Approximate values from a learned model for real and hypothetical materials (not first-principles results).

1. CuBe₂Sb₂N₅ (space group Cmc2₁), (100) face: ML-r2SCAN+rVV10 ionization energy 4.78 eV
2. TiIr3 on α-Ga2O3(0001): ML-r2SCAN with HSE06 band edges (remark: this method failed a lab check) electron barrier 0.72 eV
3. ZrSiTe/1L MoTe₂: ML-r2SCAN+rVV10 with HSE06 band edges (remark: this method failed a lab check) electron barrier 1.17 eV
4. KScV₂S₆ (space group Pmmn): ML-r2SCAN+U energy of formation -1.34 eV/atom
5. BaIn₅ (space group P6/mmm), (101̄0) face: ML-r2SCAN surface energy 0.45 J/m2
6. Zr₄TaRe₂B₃ (space group P2/m): ML-r2SCAN phonon-limited resistivity at 300 K 40.2 μΩ cm
7. K₂Ag₄S₃ (space group C2/m): ML-r2SCAN hole mass 0.51 m_e
8. Bi2Si2O7 (space group C2/m), Co on Bi's site: ML-HSE06 (remark: further charges may be stable) transition level above valence band (0/-1) 0.91 eV
9. PbPt(PO₄)₂ (space group C2/m): ML-HSE06 estimated band gap 3.17 eV
10. amorphous SiO2/HfO2 with an oxide layer of In: ML-r2SCAN (remark: a learned potential made the glass; this method failed a lab check; the HfO2 is largely crystalline) threshold shift -0.168 V
11. LaMnSbO₆ (space group P312): ML-r2SCAN+U and HSE06 electronic permittivity 4.28
12. ordered In₀.₁₂₅Al₀.₈₇₅Sb (space group C2), H interstitial: an ML model of the study of a defect (r2SCAN+rVV10, against HSE06's band edges) (remark: further charges may be stable) defect's formation energy in mid-gap, under the growth that favours it 1.56 eV
13. junction between CaSn₀.₅Ti₀.₅O₃ and NaSbO₃, pseudomorphic on NdGaO₃(001): an ML model of a dielectric-dependent hybrid with spin–orbit coupling (remark: this method failed a lab check) electron barrier from the first layer into the second -2.33 eV
14. RbBaSrH₃S (space group P4/nmm), (112) face: ML-r2SCAN ionization energy 3.93 eV
15. Ta4Mo3PtC2N4 (space group P-6m2): ML-r2SCAN, quasi-harmonic to first order mean linear thermal expansion at 300 K by r2SCAN 5.3 10⁻⁶/K
16. amorphous La33Sn25Hf24Al18 oxide: ML-r2SCAN+rVV10 (remark: a learned potential made the glass) formation energy -3.14 eV/atom
17. Zn₅Cd₃In₂Te₇Se₄ (space group P1): ML-r2SCAN static permittivity 10.9
18. Ba0.5Ca0.5Hf0.25Sn0.75O3/BaTiO3 on KTaO3(001): an ML model of a dielectric-dependent hybrid with spin–orbit coupling (remark: this method failed a lab check) electron barrier from the first layer into the second -1.14 eV
19. Tl(0001) coating on Ta₂Si(101): ML-r2SCAN+rVV10 (remark: this method failed a lab check) work of separation 1.86 J/m²
20. InAlO₃ (space group P6₃/mmc), Ga substitutional on Al: ML-r2SCAN with HSE06 band edges (remark: further charges may be stable) transition level above valence band (0/-1) 4.65 eV
21. RaFe₂Se₄ (space group I4/m), neutral vacant Ra site, Ra-rich: ML-r2SCAN+rVV10 defect formation energy 6.52 eV
22. Ca₃InN₃ (space group P2₁/c): ML-r2SCAN hole mass 3.08 m_e
23. As₅₆Te₃₄Se₁₀ glass: ML-r2SCAN+D3 (remark: a learned potential made the glass) estimated gap without tail states 1.14 eV
24. GdFe₁₆Tc₃Ni₂ (space group Pccm), Fe and Tc on each other's sites, charge: 0: ML-r2SCAN energy to exchange two nearby atoms -0.14 eV